# Properties predicted by machine learning for materials that may not exist (not simulated directly)

Q: What does ML-r²SCAN give for Lu2O7Ru2 (Fd-3m, #227)?
A: The maximum phonon gap width Δω_max is 20 cm-1.

Task: estimate the ML-r²SCAN result for CoMgRuV (I4_1/a, #88).
Answer: maximum phonon gap width Δω_max 9 cm-1

Task: estimate the ML-r²SCAN result for Al9BaSm (P6_3/mmc, #194).
Answer: maximum phonon gap width Δω_max 21 cm-1

Task: estimate the ML-r²SCAN result for S2Ti5Y (I4/mcm, #140).
Answer: maximum phonon gap width Δω_max 18 cm-1

Task: estimate the ML-r²SCAN result for GeMgSr (Pnma, #62).
Answer: maximum phonon gap width Δω_max 13 cm-1

Q: What does ML-r²SCAN give for BaSF6 (C2)?
A: The maximum phonon gap width Δω_max is 98 cm-1.

Q: What does ML-r²SCAN+rVV10 give for Bi2Li2SSe3 (Fd-3m, #227)?
A: The maximum phonon gap width Δω_max is 8 cm-1.

Q: What does ML-r²SCAN give for N3RhSr (C2/m, #12)?
A: The maximum phonon gap width Δω_max is 1041 cm-1.

Task: estimate the ML-r²SCAN+U result for CaO6RuY2 (P2_1/c, #14).
Answer: maximum phonon gap width Δω_max 12 cm-1

Q: What does ML-r²SCAN give for BiClNO4Sc (P4/mmm, #123)?
A: The maximum phonon gap width Δω_max is 543 cm-1.

Task: estimate the ML-r²SCAN result for AsLaO6Pd (P-3m1, #164).
Answer: maximum phonon gap width Δω_max 74 cm-1

Task: estimate the ML-r²SCAN result for BrGa2O4Tm (P4/mmm, #123).
Answer: maximum phonon gap width Δω_max 17 cm-1

Q: What does ML-r²SCAN give for H7Na3Ni (P4_2/mnm, #136)?
A: The maximum phonon gap width Δω_max is 634 cm-1.

Task: estimate the ML-r²SCAN+rVV10 result for Ga2Se2SrTe2 (Cccm, #66).
Answer: maximum phonon gap width Δω_max 18 cm-1

Task: estimate the ML-r²SCAN result for LaNb3O9 (P6_3/m, #176).
Answer: maximum phonon gap width Δω_max 57 cm-1

Task: estimate the ML-r²SCAN+U result for Cu2Fe4MgO10Y2 (C2/c, #15).
Answer: maximum phonon gap width Δω_max 0 cm-1

Task: estimate the ML-r²SCAN+U result for Mn3S6Te (R-3, #148).
Answer: maximum phonon gap width Δω_max 12 cm-1

Q: What does ML-r²SCAN give for BCaIr8UY (F-43m, #216)?
A: The maximum phonon gap width Δω_max is 184 cm-1.

Q: What does ML-r²SCAN give for MnO10Pd3Sr2 (C2/c, #15)?
A: The maximum phonon gap width Δω_max is 17 cm-1.

Task: estimate the ML-r²SCAN result for BaGa4O8Sr (Imm2, #44).
Answer: maximum phonon gap width Δω_max 82 cm-1

Task: estimate the ML-r²SCAN result for Al2LaPt (Cmcm, #63).
Answer: maximum phonon gap width Δω_max 44 cm-1

Task: estimate the ML-r²SCAN+U result for Mn3W2O9 (Immm).
Answer: maximum phonon gap width Δω_max 81 cm-1

Q: What does ML-r²SCAN+U+rVV10 give for F4Ga (C2/c, #15)?
A: The maximum phonon gap width Δω_max is 197 cm-1.

Q: What does ML-r²SCAN+rVV10 give for Al10As3Bi6Cs6Sb3 (P-4m2, #115)?
A: The maximum phonon gap width Δω_max is 69 cm-1.

Q: What does ML-r²SCAN give for Hf3La6N4O29Pt2 (P1, #1)?
A: The maximum phonon gap width Δω_max is 249 cm-1.

Task: estimate the ML-r²SCAN result for AlAsTe (Pnma).
Answer: maximum phonon gap width Δω_max 60 cm-1

Q: What does ML-r²SCAN+U give for Al2NiO4 (I4_1/amd, #141)?
A: The maximum phonon gap width Δω_max is 0 cm-1.

Task: estimate the ML-r²SCAN result for BaHf6N9 (P2/m, #10).
Answer: maximum phonon gap width Δω_max 16 cm-1

Q: What does ML-r²SCAN+rVV10 give for BaBr6Cs4 (R-3c, #167)?
A: The maximum phonon gap width Δω_max is 9 cm-1.

Q: What does ML-r²SCAN+U give for Ca5ClCr3O12 (P6_3, #173)?
A: The maximum phonon gap width Δω_max is 272 cm-1.

Q: What does ML-r²SCAN give for Mg3Ta2O8 (C2/c)?
A: The maximum phonon gap width Δω_max is 5 cm-1.

Q: What does ML-r²SCAN+rVV10 give for hexagonal F6GeK2 (P6_3mc, #186)?
A: The maximum phonon gap width Δω_max is 118 cm-1.